Values estimated by a neural network (not first-principles results):

We ran ML-DFT (r2SCAN) on Zr8Si7TcSnPt8 (P4/mmm, no. 123) and found that its bulk modulus is 180 GPa.
We ran ML-DFT (r2SCAN) on an amorphous SiO2/HfO2 stack with an oxide layer whose cations are 50% silver and 50% lanthanum (remark: a learned potential made the glass; this method failed a lab check; the HfO2 is largely crystalline) and found that its threshold shift is -0.872 V.
When 1L antimonene on a gold(110) electrode is calculated with ML-r2SCAN+rVV10 with HSE06 band edges (remark: this method failed a lab check), the electron barrier is 0.73 eV.
When 1L tin monosulfide on a tantalum(111) electrode is calculated with ML-r2SCAN+rVV10 with HSE06 band edges (remark: this method failed a lab check), the electron barrier is 0.95 eV.
When ZnIn2S4 (I-42m, no. 121) is calculated with ML-r2SCAN+D4, the static permittivity is 9.1.
When interstitial hydrogen in Y3GaS6 (R-3, no. 148) is calculated with an ML model of the study of a defect (r2SCAN, against HSE06's band edges) (remark: further charges may be stable), the defect's formation energy in mid-gap, under the growth that favours it is 1.01 eV.
We ran ML-hybrid DFT (HSE06) on SrZnCu3F15 (P222, no. 16) and found that its predicted band gap is 1.90 eV.
We ran ML-r2SCAN with HSE06 band edges on ZrBi on AlGaN2(10-10) (remark: this method failed a lab check) and found that its electron barrier is 1.32 eV.
When the Bi0.5Y0.5ScO3–NaNbS3 heterointerface, coherently strained to (001)-oriented SrTiO3 is calculated with an ML model of a dielectric-dependent hybrid + spin-orbit coupling (remark: this method failed a lab check), the hole barrier from the first layer into the second is 0.91 eV.
We ran ML-r2SCAN+rVV10 with HSE06 band edges on wolframite-type magnesium tungstate (−111) with an iridium(111) overlayer and found that its electron barrier is 1.30 eV.
We ran ML-DFT (r2SCAN) on CaIn6Ga2 (C2/m, no. 12) and found that its energy of formation is -0.13 eV/atom.
When B5W2O12 (Pc) is calculated with ML-DFT (r2SCAN), the energy of formation is -2.33 eV/atom.
We ran ML-r2SCAN+rVV10 on amorphous GeON0.67 (remark: a learned potential made the glass) and found that its formation energy is -1.06 eV/atom.
When the NbB2(10-11) surface (P6/mmm, no. 191) is calculated with ML-DFT (r2SCAN), the adsorption energy of CO by r2SCAN is -1.39 eV.
When the Ga0.875In0.125Sb–gallium antimonide heterointerface, coherently strained to (110)-oriented InAs is calculated with ML-HSE06 + spin-orbit coupling (remark: this method failed a lab check), the hole barrier from the first layer into the second is 0.06 eV.
We ran ML-r2SCAN on a learned potential's paths on vacancy-mediated nitrogen self-diffusion in YAlN2 (Pna21, no. 33) (ion charge: -3, path: the easiest) and found that its migration barrier is 1.37 eV.
When monolayer PtTe2 on Au(110) is calculated with ML-r2SCAN+rVV10 with HSE06 band edges (remark: this method failed a lab check), the electron barrier is 0.74 eV.
When tantalum(111)/tellurium dioxide (101) is calculated with ML-r2SCAN+rVV10 (remark: this method failed a lab check), the work of separation is 4.84 J/m².
When 6H silicon carbide (0001)B/cadmium cyanamide (11-20) is calculated with ML-r2SCAN+rVV10 (remark: this method failed a lab check), the work of separation is 2.04 J/m².
We ran ML-r2SCAN0 on Na3F5 (Pnma, no. 62) and found that its electronic permittivity is 1.98.
We ran ML-DFT (r2SCAN) on PrCuSb2 (P4/nmm, no. 129) and found that its phonon-limited resistivity at 300 K is 25.1 μΩ cm.
When the HfTiO4(2 1 1) surface (P212121, no. 19) is calculated with ML-DFT (r2SCAN), the surface energy is 1.31 J/m2.
When Ca7V3N9 (Amm2) is calculated with ML-DFT (r2SCAN), the electronic permittivity by r2SCAN is 7.13.
We ran ML-DFT (r2SCAN) on silica covered by Sc3Ti (remark: a learned potential made the glass) and found that its unrelaxed work of separation is 3.95 J/m².